Task: estimate the ML-DD-RSH-CAM result for the point defect Al$_{\mathrm{i}}$ in ordered Al$_{1.5}$Ga$_{0.5}$O$_3$ (R-3, #148) (remark: further charges may be stable).
Answer: (+1/0) level relative to the valence band maximum 8.19 eV

Q: What does ML-DD-RSH-CAM give for Ge on N's site in Zn3N2 (Ia-3) (remark: further charges may be stable)?
A: The (+1/0) level relative to the valence band maximum is 0.91 eV.

Q: What does ML-r2SCAN with HSE06 band edges give for the point defect H$_{\mathrm{i}}$ in AgHg$_2$GaS$_4$ (I-42m, #121) (remark: further charges may be stable)?
A: The (+1/0) level relative to the valence band maximum is 1.18 eV.

Task: estimate the ML-r2SCAN with HSE06 band edges result for a vanadium-on-Zr substitution in BaZrN$_2$ (P4/nmm, #129) (remark: further charges may be stable).
Answer: (+1/0) level relative to the valence band maximum 1.50 eV